Machine-learning estimates, not calculations

Calculations on an interstitial Ni atom next to F at an interstitial site in monoclinic ZrO2 with ML-estimated HSE06 (remark: shallow levels aren't counted) yield a transition level above valence band (+3/+2) of 0.65 eV.
With ML-HSE06, we obtain for the first-neighbour pair formed by an interstitial F atom and the Li interstitial in monoclinic HfO2 [P21/c] a binding energy (positive if they attract) (F_i(0) + Li_i(+1) → F_i–Li_i(+1)) of 0.45 eV.
Calculations on Zr substituting for Ga beside a Cu_Ga substitution in wurtzite GaN [P63mc] with surrogate HSE06 yield a stabilization energy of the pair in Cu_Ga(0) + Zr_Ga(+1) → Cu_Ga–Zr_Ga(+1) of 0.17 eV.
With estimated HSE06, we obtain for Mn on Zr's site next to Zn on Hf's site in Hf0.5Zr0.5O2 in hafnia's polar orthorhombic form, with Hf and Zr in alternate (001) planes (remark: shallow levels aren't counted) a ε(-3/-4) − E_V of 3.16 eV.
Calculations on a complex of substitutional Ru on the C sublattice and S replacing a C atom in β-SiC with ML-estimated HSE06 (remark: shallow levels aren't counted) yield an energy of the +3/+2 transition below the conduction band bottom of 1.15 eV.
With ML-HSE06, we obtain for a Ta atom occupying an Al site paired with Ti in place of one Al atom in sapphire (Al2O3) a binding energy (positive if they attract) (Ta_Al(+1) + Ti_Al(0) → Ta_Al–Ti_Al(+1)) of 0.66 eV.
With ML-estimated HSE06, we obtain for the Sn_Si-Mn_i pair in silicon a binding energy evaluated at the valence band's top of 0.1 eV.
Calculations on a single C interstitial adjacent to the O vacancy in β-Ga2O3 with ML-predicted HSE06 yield a neutral binding energy of 1.09 eV.
Calculations on the nearest-neighbour pair of the La_Mg substitutional defect and Al on the Mg sublattice in rock-salt MgO with estimated HSE06 yield a binding energy (positive if they attract) (Al_Mg(+1) + La_Mg(+1) + 2 e⁻ → Al_Mg–La_Mg(0)) of 0.16 eV.
With ML-predicted HSE06, we obtain for Y on the Si sublattice paired with Hf at a site normally held by Si at nearest-neighbour distance in α-quartz SiO2 an energy lowering upon pairing, Hf_Si(0) + Y_Si(0) → Hf_Si–Y_Si(0) of 0.43 eV.